| formula | space group | case | method | remark | result |
|---|---|---|---|---|---|
| TaHfCN | P4/mmm | - | ML-DFT (r2SCAN) | - | predicted electronic band gap 0.00 eV |
| Mg<sub>2</sub>Ag<sub>3</sub>P<sub>5</sub>O<sub>16</sub> | P2/c | (21-1) face, from the bulk band edges | ML-hybrid DFT (HSE06) | - | E<sub>vac</sub> − E<sub>VBM</sub> 7.70 eV |
| monolayer GeSe on Ru(0001) | - | - | ML-r2SCAN+rVV10 with HSE06 band edges | this method failed a lab check | n-type SBH 0.81 eV |
| Sc<sub>5</sub>Sb<sub>4</sub>N | I4/mmm | - | ML-hybrid DFT (HSE06) | - | predicted electronic band gap 0.00 eV |
| YCdInS4 | Imma | - | ML-DFT (r2SCAN) | - | r2SCAN electronic dielectric constant 6.13 |
| Pt2Si on GaN(0001) | - | - | ML-DFT (r2SCAN) | - | energy per unit interface area 1.31 J m-2 |
| Pd2Ga on Cd2SeTe(001) | - | - | ML-DFT (r2SCAN) | - | energy per unit interface area 0.84 J m-2 |
| Ti<sub>5</sub>YSr<sub>4</sub>O<sub>15</sub> | C2/m | - | ML-DFT (r2SCAN) | - | predicted electronic band gap 0.00 eV |
| interface of Al<sub>0.875</sub>Ga<sub>0.125</sub>P with Al<sub>0.25</sub>Ga<sub>0.75</sub>As<sub>0.625</sub>Sb<sub>0.375</sub>, (110) orientation, at the in-plane lattice constant of GaAs | - | - | ML-HSE06 + spin-orbit coupling | this method failed a lab check | valence band offset E<sub>v</sub>(Al<sub>0.875</sub>Ga<sub>0.125</sub>P) − E<sub>v</sub>(Al<sub>0.25</sub>Ga<sub>0.75</sub>As<sub>0.625</sub>Sb<sub>0.375</sub>) -1.32 eV |
| Au<sub>2</sub>RhLa<sub>5</sub> | Pbam | - | ML-DFT (r2SCAN) | - | plasma energy 2.25 eV |
| Pr<sub>4</sub>Sr<sub>3</sub>O<sub>9</sub> | P6<sub>3</sub>22 | - | ML-DFT (r2SCAN) | - | bulk elastic modulus 103 GPa |
| C<sub>13</sub>H<sub>18</sub>N<sub>8</sub> | I222 | - | ML-r2SCAN+rVV10 | - | bulk elastic modulus 13.2 GPa |
| MgYSbO | P4/nmm | - | ML-DFT (r2SCAN) | - | effective mass of electrons 0.68 m_e |
| Hg0.3125Zn0.1875Mg0.5S0.4375Se0.3125Te0.25/In0.375Al0.5625Ga0.0625As0.9375P0.0625 on InP(110) | - | - | ML-HSE06 + spin-orbit coupling | this method failed a lab check | valence band offset E<sub>v</sub>(Hg<sub>0.3125</sub>Zn<sub>0.1875</sub>Mg<sub>0.5</sub>S<sub>0.4375</sub>Se<sub>0.3125</sub>Te<sub>0.25</sub>) − E<sub>v</sub>(In<sub>0.375</sub>Al<sub>0.5625</sub>Ga<sub>0.0625</sub>As<sub>0.9375</sub>P<sub>0.0625</sub>) -0.55 eV |
| film of ZnSe(110) (F-43m) on Sb<sub>2</sub>Te<sub>3</sub>(0001) (R-3m) | - | - | ML-r2SCAN+rVV10 with HSE06 band edges | - | valence band offset E<sub>v</sub>(ZnSe) − E<sub>v</sub>(Sb<sub>2</sub>Te<sub>3</sub>) -1.19 eV |
| Pb<sub>2</sub>BaF<sub>6</sub> | P-62m | - | ML-r2SCAN+rVV10 | - | effective mass of electrons 0.82 m_e |